Learned estimates of DFT results for known or invented materials.

Formula  Space group  Method  Estimated band gap [eV]
tetragonal BaY<sub>2</sub>Ga<sub>2</sub>  P4/mbm  ML-r2SCAN  0.00
orthorhombic CaSn<sub>3</sub>Cl<sub>8</sub>  Pbam  ML-r2SCAN+rVV10  3.20
FeAg2B2  P4/mbm  ML-PBEsol  0.00
orthorhombic V<sub>72</sub>SnCr<sub>23</sub>N<sub>24</sub>  Fmm2  ML-r2SCAN  0.00